Within ML-r2SCAN meta-GGA, KY2OsS6 (P21) is found to have a distance to the next valence band of its spin of 0.025 eV.
Within ML-r2SCAN meta-GGA, Bi12MnTa3O28 (P1) (at 300 K) is found to have a median speed (heat carriers) of 1.82 km/s.